Surrogate-model predictions

According to surrogate r²SCAN+rVV10, Pm-3m NiAl(110) on Fm-3m NaCl(100) (remark: this method failed a lab check: work of separation) has a work of separation of 0.3 J m-2.

According to surrogate r²SCAN+rVV10, Cmce Bi2TeO6(010) on I-42m Ag2ZnSnS4(001) has a work of separation of 0.6 J m-2.